Estimates from a network trained on simulations for materials that may not exist:

According to ML-r²SCAN+rVV10, amorphous Sb33Ge21Se46 (remark: a learned potential made the glass) has an elastic modulus of 24.7 GPa.
According to ML-r²SCAN+rVV10, Al–Sb–Se glass (9 at.% Al, 52 at.% Sb and 39 at.% Se) (remark: a learned potential made the glass) has an elastic modulus of 27.3 GPa.
According to ML-r²SCAN+rVV10, B–C–N glass (14 at.% B, 62 at.% C and 24 at.% N, 2.652 g/cc) (remark: a learned potential made the glass) has an elastic modulus of 368 GPa.
At the ML-r²SCAN+rVV10 level, Ge–As–Te glass (19 at.% Ge, 16 at.% As and 65 at.% Te) (remark: a learned potential made the glass) shows an elastic modulus of 20.2 GPa.
At the ML-r2SCAN meta-GGA level, non-crystalline Co–Ni–B (68 at.% Co, 7 at.% Ni and 25 at.% B) (remark: a learned potential made the glass; the modulus is about 15% above a fully relaxed glass's) shows an elastic modulus of 186 GPa.
At the ML-r2SCAN meta-GGA level, Cu–Zr–Si–P glass (29 at.% Cu, 26 at.% Zr, 29 at.% Si and 16 at.% P) (remark: a learned potential made the glass; the modulus is about 15% above a fully relaxed glass's) shows an elastic modulus of 127 GPa.
At the ML-r²SCAN+rVV10 level, Si0.44Al0.4Y0.16Ox glass (remark: a learned potential made the glass) shows an elastic modulus of 95 GPa.
According to ML-r²SCAN+rVV10, amorphous Ge18Sb7Se75 (remark: a learned potential made the glass) has an elastic modulus of 14.0 GPa.
According to ML-r²SCAN+rVV10, BAlOx glass (B:Al = 53:47) (remark: a learned potential made the glass) has an elastic modulus of 81 GPa.
According to ML-r²SCAN+rVV10, amorphous Si93Cu7 oxynitride with 43% N (remark: a learned potential made the glass) has an elastic modulus of 144 GPa.
At the ML-r²SCAN+rVV10 level, ScBiOx glass (Sc:Bi = 58:42) (remark: a learned potential made the glass) shows an elastic modulus of 83 GPa.
According to ML-r2SCAN meta-GGA, non-crystalline Fe–Mn (83 at.% Fe and 17 at.% Mn) (remark: a learned potential made the glass; the modulus is about 15% above a fully relaxed glass's) has an elastic modulus of 139 GPa.
At the ML-r²SCAN+rVV10 level, amorphous Ag11Ga6Se83 (remark: a learned potential made the glass) shows an elastic modulus of 20.0 GPa.
At the ML-r²SCAN+rVV10 level, InZnBaOx glass (In:Zn:Ba = 80:15:5) (remark: a learned potential made the glass) shows an elastic modulus of 101 GPa.
At the ML-r²SCAN+rVV10 level, Si0.58Ca0.28Al0.14Ox glass (remark: a learned potential made the glass) shows an elastic modulus of 72 GPa.
At the ML-r2SCAN meta-GGA level, amorphous B88Ta12 (remark: a learned potential made the glass; the modulus is about 15% above a fully relaxed glass's) shows an elastic modulus of 262 GPa.
At the ML-r²SCAN+rVV10 level, Zn-Al-O-N glass (cation ratio Zn:Al = 98:2, N/(N+O) = 0.64) (remark: a learned potential made the glass) shows an elastic modulus of 90 GPa.
At the ML-r²SCAN+rVV10 level, Ag–Zn–Se glass (15 at.% Ag, 4 at.% Zn and 81 at.% Se) (remark: a learned potential made the glass) shows an elastic modulus of 21.6 GPa.
At the ML-r²SCAN+rVV10 level, amorphous Ge28Te32Se40 (remark: a learned potential made the glass) shows an elastic modulus of 17.5 GPa.
According to ML-r²SCAN+rVV10, Ge–Sb–Te glass (44 at.% Ge, 40 at.% Sb and 16 at.% Te) (remark: a learned potential made the glass) has an elastic modulus of 41.0 GPa.
At the ML-r²SCAN+rVV10 level, amorphous In70Zn20Si10 oxide (remark: a learned potential made the glass) shows an elastic modulus of 102 GPa.
According to ML-r²SCAN+rVV10, amorphous Si24Se76 (remark: a learned potential made the glass) has an elastic modulus of 11.4 GPa.
At the ML-r²SCAN+rVV10 level, amorphous Ca87Ti6Si5P2 oxide (remark: a learned potential made the glass) shows an elastic modulus of 72 GPa.
At the ML-r²SCAN+rVV10 level, CH glass (atomic ratio C:H = 96:4, 3.156 g/cc) (remark: a learned potential made the glass) shows an elastic modulus of 713 GPa.